Values estimated by a neural network for real and hypothetical materials (not calculations):

When a neutral missing Pt atom (v$_{\mathrm{Pt}}$) in monoclinic Ni$_5$Pd$_2$Pt$_2$ in C2/m (Pt-rich) is calculated with ML-r2SCAN, the E$_f$ is 1.8 eV. We ran ML-r2SCAN on BaCa3Pt2 in Pmc21 and found that its ω$_p$ is 2.1 eV. We ran ML-r²SCAN+rVV10 on the (101) facet of Al1 Li1 Se2 in I-42d and found that its valence band maximum below the vacuum level is 5.6 eV. When a (3$\bar{1}$1)-oriented triclinic C$_{28}$H$_{34}$ surface in P$\bar{1}$ is calculated with ML-r²SCAN+rVV10, the valence band maximum below the vacuum level is 4.9 eV. We ran ML-HSE06 + SOC on In0.375Ga0.625As/GaP on GaAs(001) (remark: this method failed a lab check) and found that its E$_c$(GaP) - E$_c$(In$_{0.375}$Ga$_{0.625}$As) is 0.4 eV. We ran ML-r²SCAN+rVV10 on hafnium silicon lanthanum oxide glass (Hf$_{0.51}$Si$_{0.41}$La$_{0.08}$O$_{1.96}$) (remark: a learned potential made the glass) and found that its Young's modulus is 99 GPa. We ran ML-HSE06+D3 on hexagonal TaMoReS$_6$ in P6$_3$/mmc and found that its ΔH$_f$ is -1.0 eV/atom. When interstitial F in SrBOF3 in P21/c is calculated with ML-HSE06 (remark: further charges may be stable), the trap level E$_t$ − E$_v$ (-1/0) is 2.3 eV. We ran ML-r2SCAN on a (101)-oriented tetragonal HfSc$_4$N$_4$ surface in I4/m and found that its E$_{vac}$ − E$_F$ is 2.8 eV. We ran ML-r²SCAN+rVV10 with HSE06 band edges on Ir(111) on ZnO(11$\bar{2}$0) and found that its Schottky barrier Φ$_n$ is 0.4 eV. We ran ML-r²SCAN+rVV10 on V$_3$Ge(100) on rhombohedral LaAlO$_3$(10$\bar{1}$4) (remark: this method failed a lab check) and found that its interfacial work of separation is 2.1 J/m^2. We ran ML-r2SCAN on a (010)-oriented monoclinic Ba$_8$As$_4$O$_{17}$ surface in Cm and found that its surface energy is 0.6 J/m^2. When a (001)-oriented tetragonal Fe$_5$Ni$_2$Ir surface in I4/mmm is calculated with ML-r2SCAN, the E$_{vac}$ − E$_F$ is 4.3 eV. When the a-SrO/GaN heterojunction is calculated with ML-r²SCAN with hybrid band edges (remark: a learned potential made the glass; this method failed a lab check), the ΔE$_c$ (barrier for electrons) is 0.9 eV. We ran ML-r2SCAN on triclinic Cs$_6$BiF$_{12}$ in P1 and found that its CBM effective mass is 19 mₑ. When monolayer SnS2 on TaSe2 is calculated with ML-r²SCAN+rVV10, the W$_{ad}$ (unrelaxed) is 0.2 J/m^2. When Tl$_3$Nb deposited on a-HfO$_2$ is calculated with ML-r2SCAN (remark: a learned potential made the glass; this method failed a lab check), the Φ$_m$,eff is 3.9 eV. When a SrS(100)/ZnWO$_4$(110) junction is calculated with ML-r²SCAN+rVV10 with HSE06 band edges, the E$_v$(SrS) - E$_v$(ZnWO$_4$) is 2.6 eV. We ran ML-HSE06 + SOC on the InSb$_{0.125}$As$_{0.875}$/Al$_{0.3125}$In$_{0.6875}$P heterojunction (substrate: InSb(001)) (remark: this method failed a lab check) and found that its E$_v$(InAs$_{0.875}$Sb$_{0.125}$) - E$_v$(In$_{0.6875}$Al$_{0.3125}$P) is 0.2 eV. When a Li-on-Mg antisite (Li$_{\mathrm{Mg}}$) in tetragonal Li$_2$MgO$_2$ in P4$_2$/nmc is calculated with ML-r²SCAN with HSE06 band edges (remark: further charges may be stable), the trap level E$_t$ − E$_v$ (-1/0) is 1.8 eV. When a (110)-oriented monoclinic CsAlSe$_2$ surface in C2/c is calculated with ML-r2SCAN, the surface energy is 0.1 J/m^2. When the Ru(0001)/single-layer phosphorene junction is calculated with ML-r²SCAN+rVV10, the W$_{ad}$ (unrelaxed) is 3.8 J/m^2. When the (105) surface of K2ZnO2 in Immm is calculated with ML-r²SCAN+rVV10, the valence band maximum below the vacuum level is 2.9 eV. When tantalum tellurium silicon oxide glass (Ta$_{0.52}$Te$_{0.37}$Si$_{0.11}$O$_{2.26}$) is calculated with ML-r²SCAN+rVV10 (remark: a learned potential made the glass), the density is 6.2 g/cc.